Predictions of a model fitted to DFT for materials that may not exist (not calculations)

When HfCH glass (atomic ratio Hf:C:H = 67:14:19, 2.052 g/cm3) is calculated with ML-r2SCAN+rVV10 (remark: a learned potential made the glass), the formation energy is -0.30 eV/atom. We ran ML-r2SCAN+rVV10 with HSE06 band edges on orthorhombic AlGaN2 (010) [wurtzite (10-10)] covered by rutile IrO2 (100) (remark: this method failed a lab check) and found that its electron barrier is 2.62 eV. When the interface of β-AlIn0.5Ga0.5O3 with β-Al0.75Ga1.25O3 on β-Ga2O3(010) is calculated with an ML model of a dielectric-dependent hybrid with spin–orbit coupling (remark: this method failed a lab check), the hole barrier from the first layer into the second is -0.07 eV. We ran ML-r2SCAN+rVV10 with HSE06 band edges on trigonal SiO2 (10-10) covered by orthorhombic ScGe2 (010) (remark: this method failed a lab check) and found that its electron barrier is 3.01 eV. We ran ML-r²SCAN on Al2O3 with a crystalline Zr3HfN4 metal gate, with 7 O/nm² at the interface (remark: a learned potential made the glass; this method failed a lab check) and found that its effective work function is 4.79 eV. When BaTiO3/BaZr0.25Ti0.75O3 on SrTiO3(001) is calculated with an ML model of a dielectric-dependent hybrid with spin–orbit coupling (remark: this method failed a lab check), the hole barrier from the first layer into the second is 0.40 eV. We ran ML-DD-RSH-CAM on a missing Te atom in bismuth oxytelluride (Bi2O2Te) (Pnnm, no. 58) (remark: further charges may be stable) and found that its transition level above valence band (+1/0) is 0.55 eV. We ran ML-r²SCAN on CsH5N2O6 (C2/c, no. 15) and found that its hole mass is 18.2 m_e. We ran ML-vdW-DF-cx on Ti3Sn4 (R-3m, no. 166) and found that its formation energy is -0.27 eV/atom. When amorphous Ga46Pb41S13 oxide is calculated with ML-r²SCAN (remark: a learned potential made the glass), the static dielectric constant is 14.4. We ran ML-r2SCAN+rVV10 with HSE06 band edges on Sb vacancy in SbS2 (C2/m) (in the growth that favours it most) (remark: further charges may be stable) and found that its formation energy with Fermi level in mid gap is 0.70 eV. We ran ML-r2SCAN+D3 on GaGeTeSe glass (atomic ratio Ga:Ge:Te:Se = 29:3:25:43) (remark: a learned potential made the glass) and found that its estimated gap without tail states is 1.37 eV. When MoScAc2O6 (P21/c, no. 14) is calculated with ML-HSE, the electronic permittivity is 4.81. We ran ML-r2SCAN+U on Pb7Pt4O15 (Pc) and found that its bulk modulus is 75 GPa. When Rb5Na2Li3S5 (C2) (at 300 K) is calculated with ML-r²SCAN, the isotopically pure lattice thermal conductivity is 0.92 W/(m K). We ran ML-r²SCAN on a dilute V impurity in palladium (Pd) and found that its heat of solution from its element is -1.54 eV.